Surrogate-model predictions

formula; symmetry; system; functional; remark; result
4H-SiC; P63mc; Ta_C substitutional defect adjacent to the V_Si defect; ML-estimated HSE06; shallow levels aren't counted; transition level above valence band (+1/0) 0.98 eV
monoclinic HfO2; -; Mn in interstitial configuration carrying total charge 0; surrogate r2SCAN; -; migration barrier 2.64 eV
alpha-Al2O3; R-3c; Ca_Al-I_O pair; ML-HSE06; shallow levels aren't counted; +4/+3 charge-state transition energy above the VBM 0.49 eV